Properties predicted by machine learning for real and hypothetical materials (not simulated directly)

With ML-DFT-r2SCAN, we obtain for the (11-23) surface of Y<sub>2</sub>PtCo<sub>3</sub> [R-3m, rhombohedral] a surface energy of 1.6 J/m².
Calculations on the (121) surface of La<sub>2</sub>Pd<sub>3</sub>Si<sub>5</sub> [Ibam, orthorhombic] with ML-DFT-r2SCAN yield a surface energy of 1.2 J/m².
With ML-r2SCAN+rVV10, we obtain for the (110) surface of Y<sub>4</sub>GeSe<sub>3</sub> [Pm-3m, cubic] a surface energy of 1.1 J/m².
Calculations on the (110) surface of Pr<sub>3</sub>BiN [Pm-3m, cubic] with ML-DFT-r2SCAN yield a surface energy of 0.8 J/m².